# Values estimated by a neural network (not first-principles results)

compound  functional  remark  result
R3m RbIO3(11-20) on P42/mnm SnO2(110), fit 2  ML-r2SCAN+rVV10 with HSE06 band edges  -  valence band offset of RbIO3 with respect to SnO2 0.80 eV
orthorhombic LaRhO3(110)/orthorhombic InOF(011) heterojunction  ML-r2SCAN+rVV10 with HSE06 band edges  -  valence band offset of LaRhO3 with respect to InOF 2.12 eV
cubic ThO2(110)/monoclinic Cu2GeS3(010) heterojunction  ML-r2SCAN+rVV10 with HSE06 band edges  -  valence band offset of ThO2 with respect to Cu2GeS3 -3.03 eV
Cc Cu2SiS3(010) on R3m BaTiO3(11-20)  ML-r2SCAN+rVV10 with HSE06 band edges  -  valence band offset of Cu2SiS3 with respect to BaTiO3 2.83 eV
hexagonal LaSeF(10-10)/tetragonal CuInS2(110) heterojunction  ML-r2SCAN+rVV10 with HSE06 band edges  -  valence band offset of LaSeF with respect to CuInS2 -0.62 eV
Pnnm Bi2O2S(021) on F-43m CdTe(110)  ML-r2SCAN+rVV10 with HSE06 band edges  -  valence band offset of Bi2O2S with respect to CdTe -0.79 eV
Fm-3m LiBr(100) on R3c BaB2O4(11-20)  ML-r2SCAN+rVV10 with HSE06 band edges  -  valence band offset of LiBr with respect to BaB2O4 1.07 eV
F-43m ZnSe(100) on P-3m1 SrMg2Bi2(0001)  ML-r2SCAN+rVV10 with HSE06 band edges  -  valence band offset of ZnSe with respect to SrMg2Bi2 -1.58 eV
zircon-type ZrSiO4(100)/β-SiB3(010) heterojunction  ML-r2SCAN+rVV10 with HSE06 band edges  -  valence band offset of ZrSiO4 with respect to SiB3 -3.63 eV
R-3m KErTe2(10-14) on C2/c BiVO4(11-1)  ML-r2SCAN+rVV10 with HSE06 band edges  4f levels left out  valence band offset of KErTe2 with respect to BiVO4 2.59 eV
GaSe(0001) (P6_3/mmc)/hexagonal AgCoO2(0001) heterojunction  ML-r2SCAN+rVV10 with HSE06 band edges  -  valence band offset of GaSe with respect to AgCoO2 -0.31 eV
SnSe(010) (Cmcm)/thortveitite-type In2Si2O7(110) heterojunction  ML-r2SCAN+rVV10 with HSE06 band edges  -  valence band offset of SnSe with respect to In2Si2O7 3.84 eV
tetragonal CdGeAs2(100)/rhombohedral MgCN2(01-12) heterojunction  ML-r2SCAN+rVV10 with HSE06 band edges  -  valence band offset of CdGeAs2 with respect to MgCN2 2.01 eV
P3121 BeF2(10-10) on Pm-3m BaSnO3(100)  ML-r2SCAN+rVV10 with HSE06 band edges  -  valence band offset of BeF2 with respect to BaSnO3 -3.61 eV
monoclinic SrBi2O4(100)/tetragonal AlInAs2(100) [zincblende (110)] heterojunction  ML-r2SCAN+rVV10 with HSE06 band edges  -  valence band offset of SrBi2O4 with respect to AlInAs2 -2.01 eV
rhombohedral RbHoS2(10-14)/cubic BAs(110) heterojunction  ML-r2SCAN+rVV10 with HSE06 band edges  4f levels left out  valence band offset of RbHoS2 with respect to BAs -1.08 eV
tetragonal Ba2ZnN2(001)/hexagonal CdS(10-10) heterojunction, coincidence cell 2  ML-r2SCAN+rVV10 with HSE06 band edges  -  valence band offset of Ba2ZnN2 with respect to CdS 1.67 eV
trigonal Mg3Sb2(0001)/monoclinic BiVO4(11-1) heterojunction, coincidence cell 2  ML-r2SCAN+rVV10 with HSE06 band edges  -  valence band offset of Mg3Sb2 with respect to BiVO4 3.11 eV
P42/nmc ZrO2(001) on F-43m AlSb(100), fit 2  ML-r2SCAN+rVV10 with HSE06 band edges  -  valence band offset of ZrO2 with respect to AlSb -4.44 eV
tetragonal Pb2ZrTiO6(100) [perovskite (110)]/cubic ZrOS(100) heterojunction  ML-r2SCAN+rVV10 with HSE06 band edges  -  valence band offset of Pb2ZrTiO6 with respect to ZrOS -0.56 eV
orthorhombic GeAsSe(001)/monoclinic HgCdO2(100) heterojunction  ML-r2SCAN+rVV10 with HSE06 band edges  -  valence band offset of GeAsSe with respect to HgCdO2 0.21 eV
cubic ZnSe2(110)/rhombohedral Bi2Te2S(0001) heterojunction  ML-r2SCAN+rVV10 with HSE06 band edges  -  valence band offset of ZnSe2 with respect to Bi2Te2S 0.11 eV
P-4m2 AlInP2(100) [zincblende (110)] on F-43m DyNiSb(110), fit 2  ML-r2SCAN+rVV10 with HSE06 band edges  4f levels left out  valence band offset of AlInP2 with respect to DyNiSb -0.90 eV
rhombohedral Al2O3(0001)/monoclinic LaNbO4(110) heterojunction  ML-r2SCAN+rVV10 with HSE06 band edges  -  valence band offset of Al2O3 with respect to LaNbO4 -0.26 eV